Estimates, from a fitted model

Columns: ML-estimated band gap [electron volts]; ML-estimated electronic dielectric constant
NaInS0.4Se1.6 | 2.63 6.0
Bi1.5Sb0.5Te3 | 0.15 38
CsAuO3 | 2.41 3.4
ZnS0.83Te0.17 (F-43m) | 2.96 5.5
LiCa0.1Eu0.9H3 | 1.62 5.9
FeBe2Rh4O9Cl | 1.45 6.3
CsLaW2O8 | 4.18 4.0
Sm9In4S17 | 1.86 7.1